Machine-learning estimates, not calculations

1. cubic C (space group Fd-3m), substitutional vanadium impurity next to a substitutional boron impurity: ML-estimated HSE06 binding energy of the complex (positive = bound) for Fermi level in the middle of the gap 1.02 eV